{"compound": "monolayer BiOCl/Re(0001)", "method": "ML-r2SCAN+rVV10", "Wad (unrelaxed) [J/m^2]": 0.53}
{"compound": "monolayer HfSe2/In(001)", "method": "ML-r2SCAN+rVV10", "Wad (unrelaxed) [J/m^2]": 0.43}
{"compound": "monolayer h-BN/NbC(100)", "method": "ML-r2SCAN+rVV10", "Wad (unrelaxed) [J/m^2]": 0.41}
{"compound": "monolayer h-BN/IrTe2", "method": "ML-r2SCAN+rVV10", "Wad (unrelaxed) [J/m^2]": 0.25}
{"compound": "monolayer MoSSe (S side down) on PdBi2", "method": "ML-r2SCAN+rVV10", "Wad (unrelaxed) [J/m^2]": 0.40}
{"compound": "monolayer WSe2/Mo(111)", "method": "ML-r2SCAN+rVV10", "Wad (unrelaxed) [J/m^2]": 1.30}
{"compound": "monolayer BiOBr/VS2", "method": "ML-r2SCAN+rVV10", "Wad (unrelaxed) [J/m^2]": 0.25}
{"compound": "monolayer ZrS3 on HfTe2", "method": "ML-r2SCAN+rVV10", "Wad (unrelaxed) [J/m^2]": 0.26}
{"compound": "monolayer MoSi2N4/MoSi2(110)", "method": "ML-r2SCAN+rVV10", "Wad (unrelaxed) [J/m^2]": 0.38}
{"compound": "monolayer WSSe (S side down)/PdBi2", "method": "ML-r2SCAN+rVV10", "Wad (unrelaxed) [J/m^2]": 0.35}
{"compound": "monolayer MoSi2N4 on PdTe2", "method": "ML-r2SCAN+rVV10", "Wad (unrelaxed) [J/m^2]": 0.27}
{"compound": "monolayer TiS3/Ir(100)", "method": "ML-r2SCAN+rVV10", "Wad (unrelaxed) [J/m^2]": 3.09}